Estimates, from a fitted model

Columns: ML-estimated Debye temperature [K]; ML-estimated volume per atom [Å³/atom]
TaWSi: 390 15.1
Mo6Ag6Cl: 288 16.8
Er10CoPt3: 179 25
FeGaAu2: 188 15.4
V6Ti9TaP3C13: 711 10.7
Pd0.98Pt0.02: 275 14.9
IrCoGe: 300 13.0
Ti2In2MoO10: 500 11.4
Eu3Pd20Si6: 247 15.8
Mn2GaN: 428 11.7
Si6As2Pt21: 249 14.8
GeSb4Se7: 202 26
Sc5Ge4Pd4: 347 17.4
Mo2In: 366 17.2
Ce0.05La1.95Te2Rh3.5: 206 22
Sr2Mn2CoAs2O2 [I4/mmm]: 261 17.2